According to ML-r²SCAN+rVV10, MnNa$_{3}$Np$_{2}$Te$_{6}$ (C2/m, monoclinic) has a Debye temp. of 186 K.

According to ML-r²SCAN+rVV10, AsGaTeZn (P2$_{1}$/c, monoclinic) has a hole effective mass along c of 0.63 m_e.

According to ML-r²SCAN, Zn2PtCu (Cmmm) has a smallest intraband plasma frequency of 6.32 eV.

At the ML-r²SCAN level, VCoN2 (P4/mmm) shows a ρλ of 10.2 ×10⁻¹⁶ Ω m².